GaLa₄Pd₃ [Pmm2, no. 25]
functional: ML-r²SCAN
unscreened Drude plasma energy: 3.10 eV

V3Cr [Immm]
functional: ML-r²SCAN
daylight transmission at 10 nm thickness: 15.8 %

In₄NiTm [Cmcm, no. 63]
functional: ML-r²SCAN
intensity reflection coefficient at 450 nm: 61.6 %

CoH₆NaRb₂ [P3̄m1, no. 164]
functional: ML-r2SCAN shifted to the HSE06 gap
optical anisotropy Δn (589 nm): 0.031

MgRh₃ [Imm2, no. 44]
functional: ML-r²SCAN
absorptance averaged over the solar spectrum in the opaque limit: 28.6 %

As₆TaZr₆ [C222₁, no. 20]
functional: ML-r²SCAN
energy width ΔE of the hyperbolic window: 0.000 eV

Mn₇Rh₁₂Y₂ [P3̄, no. 147]
functional: ML-r²SCAN
resistivity × MFP, worst axis: 25.3 ×10⁻¹⁶ Ω m²

C₁₈H₂₆Mo₄V₆O₁₄ [P1̄, no. 2]
functional: ML-r2SCAN+rVV10 shifted to the HSE06 gap
α_direct at λ = 589 nm: 0.0 per μm